Estimated by a model fitted to DFT

- P63/mmc MoSe2(0001)/P-3m1 CaCd2As2(0001): estimated r²SCAN+rVV10 work of separation 0.43 J/m²
- P-1 In4Sn3O12(100)/P4/nmm PrSF(001): estimated r²SCAN+rVV10 work of separation 0.92 J/m²
- Pm-3m TbMg(100)/I4/mmm Ba2PbO4(001): estimated r²SCAN+rVV10 (remark: this method failed a lab check: work of separation) work of separation 3.81 J/m²
- Pm-3n Nb3Te(100) on Pm-3n Nb3Pt(110): estimated r²SCAN+rVV10 work of separation 4.53 J/m²
- Fm-3m TiN(100)/R-3m SrSn2As2(0001): estimated r²SCAN+rVV10 work of separation 0.55 J/m²
- Pnma PdGe(101)/I-42d MgGeAs2(110): estimated r²SCAN+rVV10 (remark: this method failed a lab check: work of separation) work of separation 1.46 J/m²
- I4/mcm W5Si3(101)/C2/c SnNb2O6(100): estimated r²SCAN+rVV10 (remark: this method failed a lab check: work of separation) work of separation 2.02 J/m²
- Fm-3m ScSe(100)/Pnma CoB(210): estimated r²SCAN+rVV10 work of separation 2.4 J/m²
- Ru(0001) on BeAl2O4(100) (olivine structure): estimated r²SCAN+rVV10 (remark: this method failed a lab check: a work of adhesion's change between two substrates) work of separation 1.69 J/m²
- P4/nmm CuMnAs(100)/Fm-3m TiN(100): estimated r²SCAN+rVV10 work of separation 1.66 J/m²
- I4/m Ta4N5(100) on P6/mmm CoSn(10-10): estimated r²SCAN+rVV10 work of separation 2.29 J/m²
- P21/c Co2Al9(001) on C2/m SrBi2O4(100): estimated r²SCAN+rVV10 (remark: this method failed a lab check: work of separation) work of separation 0.62 J/m²